Values estimated by a neural network for possibly hypothetical materials.

1. TaCuGa (Pm), (101) face: ML-r²SCAN specific surface energy 2.14 J m-2
2. Sc4Mg3Ag3 (P4/nmm), (001) surface: ML-r²SCAN specific surface energy 0.88 J m-2
3. Sc₂RhRu₁₁Sn₂B₂ (Cm), (11-2) face: ML-r²SCAN specific surface energy 2.19 J m-2
4. CsCu₂NbTe₄ (C2), (10-1) face: ML-r²SCAN+rVV10 specific surface energy 0.27 J m-2
5. Cr₄SiS₈ (F-43m), (110) face: ML-r²SCAN+rVV10 specific surface energy 0.88 J m-2
6. Mg₂IrFe₃ (P6₃/mmc), (11-20) face: ML-r²SCAN specific surface energy 1.74 J m-2
7. Sc₄HfAs₅ (Immm), (010) face: ML-r²SCAN specific surface energy 0.75 J m-2
8. RbRhI₃ (Fm-3m), (111) face: ML-r²SCAN specific surface energy 0.08 J m-2
9. Ti₂CuSn (P4/mmm), (001) face: ML-GGA-PBEsol specific surface energy 1.69 J m-2
10. Hf₃SnMoSe₅S₆ (P2₁), (001) face: ML-r²SCAN+rVV10 specific surface energy 0.14 J m-2
11. HfTi₃O₈ (P2/m), (012) face: ML-r²SCAN specific surface energy 0.96 J m-2
12. Ba₃AlSb₃ (Cmce), (001) face: ML-r²SCAN+rVV10 specific surface energy 0.45 J m-2
13. Li₂Mg₂Pt (R-3m), (0001) face: ML-LDA specific surface energy 0.70 J m-2
14. Bi17As2 (P4/m), (121) surface: ML-r²SCAN+rVV10 specific surface energy 0.40 J m-2
15. Na₅ICl₄ (R-3m), (0001) face: ML-r²SCAN specific surface energy 0.19 J m-2
16. Ag₈Al₈PoS₁₅ (C2), (100) face: ML-r²SCAN+rVV10 specific surface energy 0.68 J m-2